ML-r2SCAN meta-GGA predicts that a dilute Mg solute in fcc Pd has a heat of solution from its element of -2.21 eV.